Approximate values from a learned model for real and hypothetical materials (not simulated directly):

ML-r2SCAN shifted to the HSE06 gap predicts that Fe5I2Br3F5 (space group P4/nmm) has a double refraction at long wavelengths of 0.115.
ML-r2SCAN+rVV10 shifted to the HSE06 gap gives C9H6FeO8 (space group P-1) a double refraction at long wavelengths of 0.213.
ML-r2SCAN+U shifted to the HSE06 gap gives TlTiVF₆ (thallium titanium vanadium fluoride) (space group C2/c) a double refraction at long wavelengths of 0.0199.
ML-r2SCAN shifted to the HSE06 gap gives LiBiS₂ (lithium bismuth sulfide) (space group Pnma) a double refraction at long wavelengths of 0.205.
ML-r2SCAN+rVV10 shifted to the HSE06 gap predicts that Tl₂CaNb₂O₇ (thallium calcium niobium oxide) (space group C2/m) has a double refraction at long wavelengths of 0.057.
ML-r2SCAN+rVV10 shifted to the HSE06 gap predicts that Ca₂SnI₃ (calcium tin iodide) (space group P3̄m1) has a double refraction at long wavelengths of 0.27.
ML-r2SCAN+rVV10 shifted to the HSE06 gap gives ThFe3Po2H18Au3 (space group C2) a double refraction at long wavelengths of 0.34.
ML-r2SCAN+rVV10 shifted to the HSE06 gap gives K₂AuAs₂Se₉ (space group P1̄) a double refraction at long wavelengths of 0.54.
ML-r2SCAN shifted to the HSE06 gap predicts that GaAg₃Hg₃Rh₂F₁₈ (space group C2/c) has a double refraction at long wavelengths of 0.071.
ML-r2SCAN shifted to the HSE06 gap predicts that CaGeTa₂O₈ (space group C2/m) has a double refraction at long wavelengths of 0.092.
ML-r2SCAN+rVV10 shifted to the HSE06 gap gives LiI₄ (lithium iodide) (space group P1) a double refraction at long wavelengths of 1.20.
ML-r2SCAN shifted to the HSE06 gap gives NaBa2F7 (space group R-3m) a double refraction at long wavelengths of 0.57.
ML-r2SCAN shifted to the HSE06 gap predicts that LiPH₂SO₃ (space group Pca2₁) has a double refraction at long wavelengths of 0.069.
ML-r2SCAN+rVV10 shifted to the HSE06 gap predicts that Sr₂Ca₆Sb₂TeS₃ (space group P3̄m1) has a double refraction at long wavelengths of 0.077.
ML-r2SCAN+rVV10 shifted to the HSE06 gap gives K₂PaS₃ (potassium protactinium sulfide) (space group C2/m) a double refraction at long wavelengths of 0.083.
ML-r2SCAN+rVV10 shifted to the HSE06 gap predicts that N2H3TlO5 (space group I-42d) has a double refraction at long wavelengths of 0.054.